Source of all values: a machine-learned model estimating the named method's output, not calculations or measurements. Some random noise has been added.

For the defect binding energy (pair and separate parts all uncharged, positive means bound) of Ni substituting for Zn adjacent to Se substituting for O in ZnO, ML-predicted HSE06 yields 0.2 eV.
What does ML-predicted HSE06 give for the pair binding energy of interstitial Co with the Bi_O substitutional defect as its nearest neighbour in SnO2 (remark: all defects neutral)? 0.34 eV.
Applied to the Zn(0001)/YF3(010) (β-YF3 structure) boundary decorated with 7.2e14 atoms/cm² of F (remark: not checked against measurements), ML-predicted r2SCAN gives the work of separation after relaxation as about 0.7 J/m².
Within ML-predicted HSE06, the incremental interstitial binding energy for the defect in Si made by adding an interstitial Ta atom to a vacant site bordered by three Zn in substitutional positions (remark: all defects neutral) comes to about 2.1 eV.
